Estimates, from a fitted model

For each compound: ML-estimated band-gap energy [eV]; ML-estimated modulus of compression [GPa]; ML-estimated Debye temperature [K]
Cd5GaO6 = 2.5 151 348
Ag8GeO6 = 1.5 83 196
BaHgHfSe4 (Ama2, orthorhombic) = 2.2 33.2 164
Yb0.95Lu0.05VO4 = 3.8 144 425
RbTmSe2 = 3.2 41.1 221
BaAg3GaS4 = 2.0 48.3 212
Cs2SrSb2P4O15 (P2_1/c, monoclinic) = 4.2 32.8 281
NaGa0.08N0.92O2 = 3.1 24.0 303
Ga0.7Y0.3N = 3.1 156 498
SrAg2SnSe4 = 1.2 36.7 164
BaSe0.75S0.25 = 3.4 42.7 211
Cr0.12Sb1.88Te3 = 0.25 35.3 164
Sc2GeSe4 = 1.2 57 266
Rb2SeBr6 = 2.1 16.1 138
nickel dicyanamide = 3.4 27.8 327
MnPbO4 = 1.4 173 402